Machine-learning estimates, not calculations

## YRh<sub>2</sub> (110) covered by K (110)
surrogate r²SCAN+rVV10 results
interfacial work of separation: 1.1 J/m^2

## Mo<sub>2</sub>B (101) covered by PdCu<sub>3</sub> (100)
surrogate r²SCAN+rVV10 results
interfacial work of separation: 3.9 J/m^2

## AuZn (110) covered by Sc<sub>3</sub>InN (100)
surrogate r²SCAN+rVV10 results
interfacial work of separation: 2.9 J/m^2

## NiAs (10-11) covered by AlB<sub>2</sub> (0001)
surrogate r²SCAN+rVV10 results
interfacial work of separation: 2.7 J/m^2

## ZrGe<sub>2</sub> (010) covered by Na (100)
surrogate r²SCAN+rVV10 results
interfacial work of separation: 1.4 J/m^2

## La<sub>2</sub>GeI<sub>2</sub> (0001) covered by hexagonal YSi<sub>2</sub> (10-11)
surrogate r²SCAN+rVV10 results
remark: this method failed a lab check: work of separation
interfacial work of separation: 0.3 J/m^2

## NaCl (100) covered by TiAlN<sub>2</sub> (001) [rock salt (100)]
surrogate r²SCAN+rVV10 results
remark: this method failed a lab check: work of separation
interfacial work of separation: 0.5 J/m^2

## ScB<sub>12</sub> (110) covered by Cs (110)
surrogate r²SCAN+rVV10 results
interfacial work of separation: 1.3 J/m^2

## BaNb<sub>4</sub>O<sub>6</sub> (001) covered by Nb<sub>2</sub>C (201)
surrogate r²SCAN+rVV10 results
interfacial work of separation: 2.7 J/m^2

## KNO<sub>3</sub> (11-20) covered by ThSe (100)
surrogate r²SCAN+rVV10 results
remark: this method failed a lab check: work of separation
interfacial work of separation: 1.1 J/m^2

## KH (110) covered by β-MoTe<sub>2</sub> (001)
surrogate r²SCAN+rVV10 results
remark: this method failed a lab check: work of separation
interfacial work of separation: 0.3 J/m^2

## Li<sub>2</sub>CeP<sub>2</sub> (0001) covered by ScTe (10-13)
surrogate r²SCAN+rVV10 results
remark: this method failed a lab check: work of separation
interfacial work of separation: 1.2 J/m^2

## Tc (0001) covered by CrB<sub>4</sub> (001)
surrogate r²SCAN+rVV10 results
interfacial work of separation: 5.3 J/m^2

## Fe (110) covered by Nb<sub>3</sub>Te<sub>4</sub> (10-10)
surrogate r²SCAN+rVV10 results
interfacial work of separation: 1.9 J/m^2

## SrSn (001) covered by Tb (0001)
surrogate r²SCAN+rVV10 results
interfacial work of separation: 1.6 J/m^2

## InN (11-20) covered by Sr<sub>3</sub>As<sub>4</sub> (010)
surrogate r²SCAN+rVV10 results
interfacial work of separation: 0.9 J/m^2

## Ba<sub>3</sub>MgNb<sub>2</sub>O<sub>9</sub> (10-12) covered by MoSe<sub>2</sub> (0001)
surrogate r²SCAN+rVV10 results
interfacial work of separation: 0.4 J/m^2

## ZnO<sub>2</sub>H<sub>2</sub> (010) covered by SmRh (111)
surrogate r²SCAN+rVV10 results
remark: this method failed a lab check: work of separation
interfacial work of separation: 2.1 J/m^2

## Pnma Ir3Si4(100) on Pm-3m KMgF3(100)
surrogate r²SCAN+rVV10 results
remark: this method failed a lab check: work of separation
interfacial work of separation: 0.5 J/m^2

## Pd<sub>4</sub>Se (001) covered by LaCuO<sub>3</sub> (11-20)
surrogate r²SCAN+rVV10 results
interfacial work of separation: 1.9 J/m^2

## Ba<sub>3</sub>GeO (010) covered by Ca<sub>4</sub>Bi<sub>2</sub>O (001)
surrogate r²SCAN+rVV10 results
interfacial work of separation: 0.7 J/m^2

## Ni(001) on WSi2(101) (molybdenum disilicide structure)
surrogate r²SCAN+rVV10 results
remark: this method has passed no lab check, and failed one on pairs that react
interfacial work of separation: 4.4 J/m^2

## Ca<sub>2</sub>SnO<sub>4</sub> (101) covered by IrO<sub>2</sub> (110)
surrogate r²SCAN+rVV10 results
remark: this method failed a lab check: work of separation
interfacial work of separation: 1.5 J/m^2

## HfSi<sub>2</sub> (010) covered by YB<sub>2</sub> (10-10)
surrogate r²SCAN+rVV10 results
interfacial work of separation: 4 J/m^2

## antifluorite-type Li<sub>2</sub>O (110)–Ca (001) interface
surrogate r²SCAN+rVV10 results
remark: this method failed a lab check: a work of adhesion's change between two substrates
interfacial work of separation: 0.8 J/m^2

## Li<sub>2</sub>CeP<sub>2</sub> (0001) covered by hexagonal C (0001)
surrogate r²SCAN+rVV10 results
remark: this method failed a lab check: work of separation
interfacial work of separation: 0.3 J/m^2

## Pd<sub>2</sub>B (101) covered by In (101)
surrogate r²SCAN+rVV10 results
interfacial work of separation: 2.2 J/m^2

## InSb (110) covered by YbIn (110)
surrogate r²SCAN+rVV10 results
remark: this method failed a lab check: work of separation
interfacial work of separation: 1.3 J/m^2

## Cr (100) covered by Ni (100)
surrogate r²SCAN+rVV10 results
interfacial work of separation: 4.1 J/m^2

## Rb<sub>2</sub>S (110) covered by Co<sub>2</sub>MnAl (100)
surrogate r²SCAN+rVV10 results
remark: this method failed a lab check: work of separation
interfacial work of separation: 0.9 J/m^2

## Li-terminated γ-LiAlO2-type LiAlO<sub>2</sub> (101)–Ca (111) interface
surrogate r²SCAN+rVV10 results
remark: this method failed a lab check: a work of adhesion's change between two substrates
interfacial work of separation: 0.7 J/m^2

## Cmcm ZrSi(010) on I4/mmm Th2N2Te(101)
surrogate r²SCAN+rVV10 results
remark: this method failed a lab check: work of separation
interfacial work of separation: 0.9 J/m^2